BaScPt4Rh4 (Pmm2)
functional: ML-r²SCAN
interband part of Im ε(ω) at a photon energy of 3 eV: 13.6

Bi2TeSeI2 (P3m1)
functional: ML-r2SCAN+rVV10 shifted to the HSE06 gap
estimated absorption edge offset above Eg: 0.198 eV

Au3NbTe4 (P-43m), tungsten substitutional on niobium, at the defect's most favorable μ limit
functional: ML-r2SCAN+rVV10 with HSE06 band edges
remark: further charges may be stable
E_form at the VBM (q = -1): 2.95 eV

WFe2B2 (P4/mbm)
functional: ML-r²SCAN
unscreened free-electron (Drude) plasma energy: 3.44 eV

SrAl2Te4 (P4/nbm)
functional: ML-r2SCAN+rVV10
Debye temperature θD from the average phonon frequency: 285 K

AlFe16Co7Ir40 (P21)
functional: ML-r²SCAN
product of resistivity and electron mean free path along the most favourable axis: 15.5 ×10⁻¹⁶ Ω m²

BaSiTeO6 (P-31c), calculated at 300 K
functional: ML-r²SCAN
κph ∥ c: 5.1 W m-1 K-1

Ra3ZnON2 (P4/mmm)
functional: ML-r2SCAN shifted to the HSE06 gap
static refractive index n(0): 2.39